{"formula": "melt-quenched amorphous Ge33Sb45Se22", "xc": "ML-r²SCAN+D3", "remark": "a learned potential made the glass", "E_form [eV atom⁻¹]": -0.01}
{"formula": "melt-quenched amorphous Si16Sb17Te56Se11", "xc": "ML-r²SCAN+D3", "remark": "a learned potential made the glass", "E_form [eV atom⁻¹]": -0.04}